Ti2Pd3 on c-BN(001) / ML-r2SCAN with HSE06 band edges (remark: this method failed a lab check) / Schottky barrier to the conduction band 3.17 eV